Estimated by a model fitted to DFT

Formula  Symmetry  Case  Functional  Migration barrier [eV]
rock-salt magnesium monoxide  -  interstitial tin (Sn$_\text{i}$) diffusion, q=0  estimated r2SCAN  0.65
ZrO2  P21/c  Cr migration by the interstitial mechanism, monoclinic, charge +2  ML-r2SCAN  2.72
Si3N4  P63/m  Pd migration by the interstitial mechanism, β-phase, charge +1  estimated HSE06  0.36
zinc-blende aluminium arsenide  -  interstitial tungsten (W$_\text{i}$) diffusion, q=0  ML-estimated HSE06  1.72
cuprite red copper oxide  -  interstitial manganese (Mn$_\text{i}$) diffusion, q=+1  ML-predicted HSE06  0.63
orthorhombic disilicon dinitride oxide  -  interstitial tin (Sn$_\text{i}$) diffusion, q=+2  ML-estimated r2SCAN  0.94
zinc-blende ZnSe  -  tungsten–vacancy pair moving on the zinc sublattice, q=0  surrogate HSE06  1.94
zinc-blende gallium monoarsenide  -  interstitial tungsten (W$_\text{i}$) diffusion, q=+3  ML-HSE06  1.82
zircon-type ZrSiO$_{4}$  -  interstitial carbon (C$_\text{i}$) diffusion, q=+2  estimated r2SCAN  1.52
β-gallium sesquioxide  -  interstitial palladium (Pd$_\text{i}$) diffusion, q=0  ML-predicted r2SCAN  0.31
ZnTe  F-43m  As migration by the vacancy mechanism, zinc-blende, on Te's site, paired with a vacancy of Te, charge -1  ML-predicted r2SCAN  2
zinc-blende indium monophosphide  -  interstitial platinum (Pt$_\text{i}$) diffusion, q=0  ML-predicted r2SCAN  0.74